Mg2ZrIn4 (I4/mmm) by ML-r²SCAN → solar energy absorption of an opaque layer 39 %
La4MgNb3N8 (R-3m) by ML-r²SCAN → solar energy absorption of an opaque layer 54 %
Eu3Hf4Fe6Co8P12 (I4/mmm) by ML-r²SCAN → solar energy absorption of an opaque layer 47 %
CaCuGa6 (P4/mmm) by ML-r²SCAN → solar energy absorption of an opaque layer 34 %